Predictions of a model fitted to DFT (not calculations):

## langasite-type Ba3Ga3NbSi2O14, 300 K
ML-r2SCAN results
lattice thermal conductivity κ_pure of isotopically pure material: 2.83 W/(m·K)

## YInRh2O6 [P-1, triclinic]
ML-r2SCAN results
r2SCAN-BTE orientationally averaged lattice thermal conductivity at 300 K in the isotopically pure limit: 9.4 W/(m·K)

## Sb2VCl8 [C2/c, monoclinic], 300 K
ML-r²SCAN+U+rVV10 results
lattice thermal conductivity κ_pure of isotopically pure material: 0.68 W/(m·K)

## Bi3O4F [P2_1/c, monoclinic], 300 K
ML-r2SCAN results
lattice thermal conductivity κ_pure of isotopically pure material: 1.18 W/(m·K)

## RbAsS2 [C2/c, monoclinic], 300 K
ML-r²SCAN+rVV10 results
lattice thermal conductivity κ_pure of isotopically pure material: 0.78 W/(m·K)

## LiCrSnS4 [Pc], at 300 K
ML-r2SCAN results
lattice thermal conductivity κ_pure of isotopically pure material: 8.2 W/(m·K)

## K2Ge3As3 [Pnnm, orthorhombic], temperature: 300
ML-r²SCAN+rVV10 results
r2SCAN-BTE orientationally averaged lattice thermal conductivity at 300 K in the isotopically pure limit: 1.22 W/(m·K)

## BaZnSiO4 [P2_12_12_1, orthorhombic], 300 K
ML-r2SCAN results
lattice thermal conductivity κ_pure of isotopically pure material: 1.53 W/(m·K)

## Sc2S3 [Pmn2_1, orthorhombic], 300 K
ML-r2SCAN results
lattice thermal conductivity κ_pure of isotopically pure material: 4.2 W/(m·K)

## Ba2CdTe4O10Cl2 [P-1], at 300 K
ML-r²SCAN+U results
lattice thermal conductivity κ_pure of isotopically pure material: 1.14 W/(m·K)

## Fr3Cs6V3S8O4 [P-1, triclinic], 300 K
ML-r²SCAN+rVV10 results
lattice thermal conductivity κ_pure of isotopically pure material: 0.33 W/(m·K)

## Mg2TiO4 [P4122]
ML-r2SCAN results
r2SCAN-BTE orientationally averaged lattice thermal conductivity at 300 K in the isotopically pure limit: 13.2 W/(m·K)

## TlInO2 [Ima2, orthorhombic]
ML-r2SCAN results
r2SCAN-BTE orientationally averaged lattice thermal conductivity at 300 K in the isotopically pure limit: 1.86 W/(m·K)

## Hg2SnS4 [Cc, monoclinic], 300 K
ML-r2SCAN results
lattice thermal conductivity κ_pure of isotopically pure material: 0.55 W/(m·K)

## Pt3GeSe5 [Pnma, orthorhombic], temperature: 300
ML-r²SCAN+rVV10 results
r2SCAN-BTE orientationally averaged lattice thermal conductivity at 300 K in the isotopically pure limit: 10.9 W/(m·K)

## BaInNaS3 [Cmcm], at 300 K
ML-r2SCAN results
lattice thermal conductivity κ_pure of isotopically pure material: 1.34 W/(m·K)

## C7H8ClN3O4 [Cc, monoclinic]
ML-r2SCAN results
r2SCAN-BTE orientationally averaged lattice thermal conductivity at 300 K in the isotopically pure limit: 1.25 W/(m·K)

## AuCrWO6 [Cc], at 300 K
ML-r2SCAN results
lattice thermal conductivity κ_pure of isotopically pure material: 5.7 W/(m·K)

## La2YV6P3O27 [Cc, monoclinic], 300 K
ML-r2SCAN results
lattice thermal conductivity κ_pure of isotopically pure material: 1.16 W/(m·K)

## ZnIn2SnP4 [I-4, tetragonal], temperature: 300
ML-r2SCAN results
r2SCAN-BTE orientationally averaged lattice thermal conductivity at 300 K in the isotopically pure limit: 41 W/(m·K)

## YZr2Ni3InSe2 [Imm2, orthorhombic], temperature: 300
ML-r²SCAN+rVV10 results
r2SCAN-BTE orientationally averaged lattice thermal conductivity at 300 K in the isotopically pure limit: 5.9 W/(m·K)

## MgScAlO4 [P2/m, monoclinic], 300 K
ML-r2SCAN results
lattice thermal conductivity κ_pure of isotopically pure material: 18.1 W/(m·K)

## PtBr2 [Pnnm], temperature: 300
ML-r²SCAN+rVV10 results
r2SCAN-BTE orientationally averaged lattice thermal conductivity at 300 K in the isotopically pure limit: 2.39 W/(m·K)

## CdSr2CaTe4 [P2/m, monoclinic], 300 K
ML-r²SCAN+rVV10 results
lattice thermal conductivity κ_pure of isotopically pure material: 1.77 W/(m·K)

## CuGe2P3 [Cc, monoclinic], 300 K
ML-r2SCAN results
lattice thermal conductivity κ_pure of isotopically pure material: 34 W/(m·K)

## InGaTeO6 [P-31c, trigonal], 300 K
ML-r2SCAN results
lattice thermal conductivity κ_pure of isotopically pure material: 13.3 W/(m·K)

## Cr8O21 [P-1, triclinic], 300 K
ML-r2SCAN results
lattice thermal conductivity κ_pure of isotopically pure material: 1.64 W/(m·K)

## CdPtSO6 [P42nm], at 300 K
ML-r2SCAN results
lattice thermal conductivity κ_pure of isotopically pure material: 6.5 W/(m·K)

## AgAlGeS4 [I-4, tetragonal], 300 K
ML-r²SCAN+rVV10 results
lattice thermal conductivity κ_pure of isotopically pure material: 2.42 W/(m·K)

## Li2PbO3 [C2/c], at 300 K
ML-r2SCAN results
lattice thermal conductivity κ_pure of isotopically pure material: 1.64 W/(m·K)

## Sr2SnGeN4 [I-4, tetragonal], 300 K
ML-r2SCAN results
lattice thermal conductivity κ_pure of isotopically pure material: 3.00 W/(m·K)

## Sr2ZnPdO2S2 [P3m1], at 300 K
ML-r2SCAN results
lattice thermal conductivity κ_pure of isotopically pure material: 3.9 W/(m·K)